Approximate values from a learned model for possibly hypothetical materials

La2Pt3AlSi4 (P-4m2) by ML-DFT (r2SCAN) → universal anisotropy index 0.228
Sr₂In₄Cu₂Sn₃Pb₃ (Pma2) by ML-DFT (r2SCAN) → universal anisotropy index 0.54
Ti₄VPd₃ (I4/mmm) by ML-DFT (r2SCAN) → universal anisotropy index 1.19
Cu₂In₂SiS₆ (Cc) by ML-DFT (r2SCAN) → universal anisotropy index 0.37
Sc₂FeF₈ (C2/m) by ML-r²SCAN+U → universal anisotropy index 3.8
YI₃ (Cmcm) by ML-r²SCAN+rVV10 → universal anisotropy index 1.89
Ba₃LaPr₂P₃O₃ (P1) by ML-DFT (r2SCAN) → universal anisotropy index 1.04
Cs₂SnP₄O₁₂ (I4̄) by ML-DFT (r2SCAN) → universal anisotropy index 0.78
SrSnS₂ (Cm) by ML-r²SCAN+rVV10 → universal anisotropy index 1.44
ZrNi₅ (F4̄3m) by ML-DFT (r2SCAN) → universal anisotropy index 0.041
Ca2Co5C4 (Fmmm) by ML-DFT (r2SCAN) → universal anisotropy index 0.57
OAg14Zr (P-62m) by ML-DFT (r2SCAN) → universal anisotropy index 0.46
Sr₂NiGaO₆ (P2₁/c) by ML-r²SCAN+U → universal anisotropy index 0.132
Pt₃In (R3̄m) by ML-DFT (r2SCAN) → universal anisotropy index 0.70
Ag₄CuAl₃ (C222₁) by ML-DFT (r2SCAN) → universal anisotropy index 0.86
Tl₂Pt₄PMn₃ (P4̄m2) by ML-DFT (r2SCAN) → universal anisotropy index 1.50
Rb₄PbCl₆ (R3̄c) by ML-r²SCAN+rVV10 → universal anisotropy index 0.210
InBi₃Rh₂Br₂O₈ (Cmm2) by ML-DFT (r2SCAN) → universal anisotropy index 2.06
Ga₄GeO₇ (Pmn2₁) by ML-DFT (r2SCAN) → universal anisotropy index 1.33
Ba₂(Se₂O₅)(SeO₃) (P1̄) by ML-DFT (r2SCAN) → universal anisotropy index 2.18
PdIrTeO₆ (P3̄1c) by ML-DFT (r2SCAN) → universal anisotropy index 0.83
YPd₉Au₂ (P4/mmm) by ML-DFT (r2SCAN) → universal anisotropy index 1.35
Ta5W (Cmmm) by ML-DFT (r2SCAN) → universal anisotropy index 0.045
TaVNiP (P2₁/m) by ML-DFT (r2SCAN) → universal anisotropy index 0.31
Y₄SnAsPPt (I4/mmm) by ML-DFT (r2SCAN) → universal anisotropy index 0.63
ZrCu₅ (C2/m) by ML-DFT (r2SCAN) → universal anisotropy index 1.16
Sc2Pt4GaP (Amm2) by ML-DFT (r2SCAN) → universal anisotropy index 0.62
Zr₃Ti₃N (Fd3̄m) by ML-DFT (r2SCAN) → universal anisotropy index 0.045
Y₂Ir₃SbIn₄ (P4̄m2) by ML-DFT (r2SCAN) → universal anisotropy index 1.66
BaZn₄Ga₄Ni (P4/n) by ML-DFT (r2SCAN) → universal anisotropy index 0.48
NbVSi4Pd2 (Pm) by ML-DFT (r2SCAN) → universal anisotropy index 0.54
Ca₄Zr₄InPd₃ (Pm3̄m) by ML-DFT (r2SCAN) → universal anisotropy index 0.31